Surrogate-model predictions

Compound  Method  Remark  Work per unit area to separate the interface into two free surfaces [J/m²]
hexagonal AuSn(0001)/cubic Si(111) interface  surrogate r²SCAN+rVV10  this method failed a lab check: work of separation  2.4